Surrogate-model predictions

According to ML-estimated r2SCAN+rVV10, aluminium diboride-structured ScB2(10−11) covered by V(110) (remark: this method has passed no lab check, and failed one on pairs that react) has an interfacial work of separation of 4.02 J/m2.
According to ML-estimated r2SCAN+rVV10, the Ta2C(0001) (P-3m1)/Nb(111) (Im-3m) interface has an interfacial work of separation of 4.36 J/m2.